film of Zr2Cu on AlP (001) / ML-r2SCAN with HSE06 band edges (remark: this method failed a lab check) / electron barrier: 0.41 eV
film of IrGa on CdTe (110) / ML-r2SCAN with HSE06 band edges (remark: this method failed a lab check) / electron barrier: 0.19 eV
film of SrGe on GaP (110) / ML-r2SCAN with HSE06 band edges (remark: this method failed a lab check) / electron barrier: 1.12 eV
NiB on Si(111) / ML-r2SCAN with HSE06 band edges (remark: this method failed a lab check) / electron barrier: 0.59 eV
ScGa2 on GaN(0001) / ML-r2SCAN with HSE06 band edges (remark: this method failed a lab check) / electron barrier: 0.72 eV
film of Ta5Si3 on H-terminated diamond (111) / ML-r2SCAN with HSE06 band edges (remark: this method failed a lab check) / electron barrier: 4.82 eV
film of Ti3Pt5 on Si (110) / ML-r2SCAN with HSE06 band edges (remark: this method failed a lab check) / electron barrier: 0.61 eV
film of PtTe2 on Ga2AsP (110) / ML-r2SCAN with HSE06 band edges (remark: this method failed a lab check) / electron barrier: 1.14 eV
film of TiFe on InGaP2 (001) / ML-r2SCAN with HSE06 band edges (remark: this method failed a lab check) / electron barrier: 0.69 eV
film of Yb3Si5 on 3C-SiC (001) / ML-r2SCAN with HSE06 band edges (remark: this method failed a lab check) / electron barrier: 0.23 eV
film of MoN on F-terminated diamond (111) / ML-r2SCAN with HSE06 band edges (remark: this method failed a lab check) / electron barrier: 0.92 eV
film of TiFe on AlN (0001) / ML-r2SCAN with HSE06 band edges (remark: this method failed a lab check) / electron barrier: 2.51 eV
film of Ag3Sb on InGaP2 (110) / ML-r2SCAN with HSE06 band edges (remark: this method failed a lab check) / electron barrier: 1.06 eV
film of CaMg2 on O-terminated diamond (001) / ML-r2SCAN with HSE06 band edges (remark: this method failed a lab check) / electron barrier: 4.24 eV
film of PdSi on 6H-SiC (0001) / ML-r2SCAN with HSE06 band edges (remark: this method failed a lab check) / electron barrier: 1.40 eV
film of CoGa3 on AlN (000-1) / ML-r2SCAN with HSE06 band edges (remark: this method failed a lab check) / electron barrier: 2.75 eV